Surrogate-model predictions for materials that may not exist (not calculations)

Task: estimate the ML-r²SCAN result for orthorhombic BiIn2Ir3Zr2Lu(010) (space group Imm2).
Answer: E_surf 1.44 J/m²

Task: estimate the ML-r2SCAN+rVV10 result for trigonal C6H6FN (space group P32).
Answer: electron effective mass 4.3 mₑ

Q: What does an ML model of the study of adsorption in HSE06+D4 (starting from r2SCAN's structures) give for monoclinic Fe4CdO7(100) (space group C2/c)?
A: The E_ads of CO (HSE06+D4) is -0.51 eV.

Q: What does ML-r2SCAN+rVV10 give for monoclinic SrAg2K2Cl6 (space group C2/m)?
A: The electron effective mass is 0.51 mₑ.

Q: What does ML-HSE06 give for monoclinic Mo4HfBaP4 (space group C2/m)?
A: The estimated electronic band gap is 0.00 eV.

Task: estimate the ML-r²SCAN result for C10H16N2O7 (space group I41/a).
Answer: electron effective mass 10.0 mₑ

Q: What does ML-r²SCAN give for hexagonal Co3CaSi2(20-21) (space group P6/mmm)?
A: The E_surf is 1.85 J/m².

Task: estimate the ML-r²SCAN result for a tungsten monoboride/diamond(111) Schottky junction.
Answer: interfacial energy σ 3.88 J/m²

Q: What does ML-r2SCAN with HSE06's shift give for amorphous Sb36Se64 (remark: a learned potential made the glass; this method failed a lab check)?
A: The estimated Tauc band gap is 1.32 eV.

Task: estimate the ML-HSE06+SOC result for the InxAl1−xAs (x = 0.1875)–Si1−xGex (x = 0.75) heterointerface, coherently strained to (001)-oriented Si0.96875Sn0.03125 (remark: this method failed a lab check).
Answer: conduction-band offset (Si0.25Ge0.75 minus In0.1875Al0.8125As) 0.06 eV

Task: estimate the ML-r²SCAN result for rhombohedral Ta3ZrCa3TlO14 (space group R-3m).
Answer: r2SCAN-calculated ε_inf 4.84

Task: estimate the ML-r2SCAN with hybrid band edges result for the a-Ca0.9B0.1O1.05–gallium nitride interface (remark: a learned potential made the glass; this method failed a lab check).
Answer: CBO (Ca0.9B0.1O1.05 minus GaN) 1.29 eV

Q: What does ML-r2SCAN with HSE06 band edges give for a manganese monosilicide/indium phosphide (001) Schottky junction (remark: this method failed a lab check)?
A: The n-type barrier height is 0.32 eV.

Task: estimate the ML-r2SCAN with HSE06's shift result for amorphous GeSiS (atomic ratio Ge:Si:S = 22:34:44) (remark: a learned potential made the glass; this method failed a lab check).
Answer: estimated Tauc band gap 1.47 eV

Task: estimate the ML-HSE06 result for Ca2LuSbO6 (space group Imma).
Answer: estimated electronic band gap 4.88 eV

Q: What does ML-r²SCAN give for LiH2PO3 (space group Pna21)?
A: The effective mass of a hole (m*h) is 11.2 mₑ.

Task: estimate the ML model of the study of a defect (r2SCAN+rVV10, against HSE06's band edges) result for Ag in an interstitial position in rhombohedral SnMg2Se2I2 (space group R-3m) (remark: further charges may be stable).
Answer: defect formation energy at mid-gap under the most favorable growth conditions 1.04 eV

Task: estimate the ML-PBEsol result for rhombohedral RuAl2Ti12Li (space group R32).
Answer: rigidity modulus 42.7 GPa

Task: estimate the ML-HSE06+SOC result for the InxAl1−xN (x = 0.3125)–Mg0.375Cd0.25Zn0.375O heterointerface, coherently strained to (0001)-oriented GaN (remark: this method failed a lab check).
Answer: valence-band offset (In0.3125Al0.6875N minus Mg0.375Cd0.25Zn0.375O) 0.14 eV

Task: estimate the ML-r2SCAN with HSE06 band edges result for Nb replacing Zr in triclinic ZrMg4N4 (space group P-1) (remark: further charges may be stable).
Answer: (0/-1) thermodynamic transition level above the valence band edge 2.82 eV

Task: estimate the ML-r²SCAN result for cubic BeCaZn6 (space group Pm-3).
Answer: estimated electronic band gap 0.00 eV

Task: estimate the ML-r²SCAN result for tetragonal Ta4Ra (space group I4/mmm).
Answer: bulk modulus K 55 GPa

Task: estimate the ML-HSE06+SOC result for the InAs1−xPx (x = 0.6875)–In0.75Al0.25As0.6875P0.3125 heterointerface, coherently strained to (001)-oriented AlSb (remark: this method failed a lab check).
Answer: valence-band offset (InAs0.3125P0.6875 minus In0.75Al0.25As0.6875P0.3125) -0.05 eV

Q: What does ML-HSE06+SOC give for the InxAl1−xAs (x = 0.625)–In0.625Al0.375As0.125P0.875 heterointerface, coherently strained to (001)-oriented InSb (remark: this method failed a lab check)?
A: The conduction-band offset (In0.625Al0.375As0.125P0.875 minus In0.625Al0.375As) is 0.25 eV.

Q: What does ML-r²SCAN give for crystalline Al3Re on amorphous ZrO2 with 7 O/nm² between them (remark: a learned potential made the glass; this method failed a lab check)?
A: The EWF is 3.60 eV.

Q: What does ML-GW (G0W0@r2SCAN) give for orthorhombic GaNdBaO4 (space group P212121) (remark: 4f levels left out)?
A: The estimated electronic band gap is 6.24 eV.

Q: What does ML-r²SCAN give for monoclinic Sn2Ag9Ga3Li3 (space group P21/m)?
A: The ΔHf is -0.11 eV per atom.

Q: What does ML-r²SCAN give for a-SiO2 covered by Tc3Ta (remark: a learned potential made the glass; this method failed a lab check)?
A: The EWF is 4.12 eV.

Task: estimate the ML-r²SCAN result for hexagonal TiCa2Se4 (space group P-6m2).
Answer: ħω_p 1.14 eV

Q: What does ML-r²SCAN give for orthorhombic CoErGe (space group Pnma)?
A: The ΔHf is -0.66 eV per atom.

Task: estimate the ML-HSE06 result for N replacing O in monoclinic Cd3NaCsO4 (space group Cm) (remark: further charges may be stable).
Answer: (0/-1) thermodynamic transition level above the valence band edge 1.74 eV

Task: estimate the ML-r2SCAN+D4 result for Sc2NbO2 (space group I4/mmm).
Answer: bulk modulus K 155 GPa